These calculated values have been blurred a little, so none is exact.

If approximate hybrid DFT (HSE06) is used for the C-Y pair (C_O–Y_Zr) in monoclinic ordered Hf₀.₅Zr₀.₅O₂ (#7, ordered alloy structure), the resulting (+/-) charge transition level above the VBM is about 3.3 eV.
Q: What is the approximate DFT (r2SCAN) relative energy E_rel at the nitrogen site in the 4th atomic plane of GaN (main interface site as reference) for Sb substituting for N at the AlN/GaN(0001) heterointerface (impurity sheet density 2.85×10¹⁴ cm⁻²)? A: 0.02 eV.
Q: What is the approximate r²SCAN+rVV10 with HSE06 band edges n-type barrier height for Fm-3m ZrB12(110) on Fd-3m La2Zr2O7(110) (remark: this method failed a lab check: a barrier's change between two metals on one substrate)? A: about 2.13 eV.
With approximate r²SCAN (Ansatz, relaxing), the segregation energy per point defect for a Σ7(123) grain boundary in W with B in hole 1 is -3.5 eV.
Note that the approximate PBE0 (+/0) charge transition level above the VBM for the F-Y pair (F_O–Y_Ge) in alpha-quartz germanium dioxide (#152) is about 1.35 eV.
The entry for migration of the S_Si–V_Si pair in hexagonal silicon carbide (#186, 4H, q=+1, unpaired electrons: 1) records the approximate hybrid DFT (HSE06) Em in the (0 0 1) plane as about 6.14 eV.
Evaluating the binding energy of the complex (positive means attraction) for Sn_Si[0] + Coᵢ[+] ⇌ (Sn_Si–Coᵢ)[+] for the Sn-Co pair (Sn_Si–Coᵢ) in diamond cubic silicon with approximate hybrid DFT (HSE06) gives about 0.2 eV.
With the approximate DFT (r2SCAN) functional, the energy of the highest saddle point for an impurity jump for migration of the Mo_Rh–V_Rh pair in cubic rhodium (#225, fcc) works out to about 1.90 eV.
Approximate HSE06 (Ansatz, on a learned potential's structure, coarse mesh) segregation energy per point defect for a Σ9(114) grain boundary in W with O in hole 1: -2.46 eV.
For reference, the approximate hybrid DFT (HSE06) binding energy of the complex (positive means attraction) for neutral defects for the Sn-vacancy pair (Sn_In–V_P) in zinc-blende indium phosphide (#216) is about 0.85 eV.
Turning to the As-H pair (As_C–Hᵢ) in cubic diamond (carbon), the approximate hybrid DFT (HSE06) binding energy of the complex (positive means attraction) for neutral defects amounts to about 1.82 eV.
Approximate hybrid DFT (HSE06) | the C-Fe pair (C_N–Fe_Ga) in wurtzite gallium nitride (#186) | binding energy of the complex (positive means attraction) for neutral defects | 0.86 eV
According to approximate hybrid DFT (HSE06), the (0/-) charge transition level below the CBM for the N-Zr pair (N_O–Zr_Al) in alpha-alumina (#167) equals about 0.81 eV.
System: a substitutional Sb impurity (As or P site) at the In₀.₅Ga₀.₅As/InP(001) interface (impurity sheet density 1.43×10¹⁴ cm⁻²); functional: approximate DFT (r2SCAN); interface segregation energy with respect to a bulk-like site in InP: -0.06 eV.
Method: approximate hybrid DFT (HSE06); property: (+/0) charge transition level above the VBM; structure: the Ga-H pair (Ga_Hf–Hᵢ) in monoclinic ordered Hf₀.₅Zr₀.₅O₂ (#7, ordered alloy structure); value: -0.18 eV.
In the case of migration of the Cr_W–V_W pair in cubic tungsten (#229, bcc) (remark: The final single points moved r2SCAN's barrier by +0.25 eV, so it depends on the k-points, or on which electronic state a run finds), the binding energy between a solute atom and a vacancy (positive if favourable) from approximate DFT (r2SCAN) is 0.00 eV.
Going by approximate DFT (r2SCAN), the binding energy between a solute atom and a vacancy (positive if favourable) for Mg migration by the vacancy mechanism in Ag (Fm-3m, fcc, on Ag's site, paired with a vacancy of Ag) should be 0.0 eV.
